Machine-learning estimates, not calculations

| Crystal | Case | Method | Energy lowering upon pairing, Al_Hf(-1) + B_Hf(-3) → Al_Hf–B_Hf(-4) [eV] |
|---|---|---|---|
| m-HfO2 | one Al atom in place of a host Hf atom and B occupying one Hf site on neighbouring sites | ML-estimated HSE06 | -0.07 |